{"formula": "zincblende SnSi", "case": "temperature: 300", "xc": "ML-r2SCAN", "average lattice thermal conductivity κ_L at 300 K without isotope scattering (Boltzmann transport equation, r2SCAN) [W/m·K]": 103}
{"formula": "MgZn2Cd3Te3O3", "sg": "I-4", "case": "at 300 K", "xc": "ML-r2SCAN+rVV10", "isotopically pure lattice thermal conductivity [W/m·K]": 2.92}
{"formula": "SrTi3Pb8SeO26", "sg": "P312", "case": "temperature: 300", "xc": "ML-r2SCAN", "average lattice thermal conductivity κ_L at 300 K without isotope scattering (Boltzmann transport equation, r2SCAN) [W/m·K]": 2.67}
{"formula": "ScLaO3", "sg": "Pnma", "xc": "ML-r2SCAN", "average lattice thermal conductivity κ_L at 300 K without isotope scattering (Boltzmann transport equation, r2SCAN) [W/m·K]": 5.1}